Estimates for ideal, clean interfaces

Formula; Functional; Remark; Work of separation (WoS) [J/m²]
NbSe2(0001) [P63/mmc] grown on ZrGeO4(112) [I41/a]; ML-r2SCAN+rVV10; this method failed a lab check: work of separation; 0.45
ScSi(010) [Cmcm] grown on PdHg(111) [P4/mmm]; ML-r2SCAN+rVV10; -; 2.99
Nb4O5(201) [P42/nmc] grown on Bi2O2Te(112) [I4/mmm]; ML-r2SCAN+rVV10; this method failed a lab check: work of separation; 1.08
HfSi2(001) [Cmcm] grown on Mo5Ge3(101) [I4/mcm]; ML-r2SCAN+rVV10; -; 3.31
VRh3(111) [Pm-3m] grown on PtSn2(110) [Fm-3m]; ML-r2SCAN+rVV10; -; 2.93
Fm-3m Yb(100) on P42/nmc ZrO2(100); ML-r2SCAN+rVV10; this method failed a lab check: work of separation; 1.32
Li2S(110) [Fm-3m] grown on LaInO3(001) [Pnma]; ML-r2SCAN+rVV10; -; 1.31
P63/mmc Ti3Al(20-21) on P63/mmc Pt2B(0001); ML-r2SCAN+rVV10; -; 5.02